Estimates from a network trained on simulations for possibly hypothetical materials (not first-principles results):

When VRh/InP (110) is calculated with ML-r²SCAN, the interfacial energy σ is 0.1 J m⁻².
When AuIn2 on O-terminated diamond(110) is calculated with ML-r²SCAN, the interfacial energy σ is 1.5 J m⁻².
When Be on F-terminated diamond(001) is calculated with ML-r²SCAN, the interfacial energy σ is -2.5 J m⁻².
We ran ML-r²SCAN on HfAl3/SiGe (110) and found that its interfacial energy σ is 1.1 J m⁻².
We ran ML-r²SCAN on VZn3/SiGe (001) and found that its interfacial energy σ is 0.9 J m⁻².
We ran ML-r²SCAN on NbPd3/InGaP2 (110) and found that its interfacial energy σ is 0.4 J m⁻².
We ran ML-r²SCAN on HfNi2Ga/AlP (110) and found that its interfacial energy σ is 0.6 J m⁻².
We ran ML-r²SCAN on YB12/β-Ga2O3 (-201) and found that its interfacial energy σ is -1.2 J m⁻².